| crystal | symmetry | theory | valence-band hole effective mass [m0] |
|---|---|---|---|
| triclinic AgGeF3 | P1 | ML-r2SCAN meta-GGA | 2.45 |
| Tl2Cd2GaTa3O14 | C2/m | ML-r2SCAN+rVV10 | 2.60 |
| CaNaIrO6 | P312 | ML-r2SCAN+U | 6.6 |
| tetragonal SrCa4Cu2N4 | P4/ncc | ML-r2SCAN meta-GGA | 5.5 |
| tetragonal Li2GdYF8 | I-4 | ML-r2SCAN meta-GGA | 16.3 |
| triclinic V2As2W2O9 | P-1 | ML-r2SCAN+U | 5.8 |
| orthorhombic CsMg2ReN4 | Pmn21 | ML-r2SCAN meta-GGA | 2.96 |
| monoclinic C18H12CoN2S2 | P21/c | ML-r2SCAN+rVV10 | 9.0 |
| monoclinic SrWO4(TeO3) | P21/c | ML-r2SCAN meta-GGA | 8.6 |
| triclinic Si26H32Br2O8 | P-1 | ML-r2SCAN+rVV10 | 4.1 |
| Ca21Y2H36I6Cl6 | Cmc21 | ML-r2SCAN meta-GGA | 2.00 |
| orthorhombic ordered Mg0.5Zn0.5Se | Pna21 | ML-r2SCAN meta-GGA | 1.17 |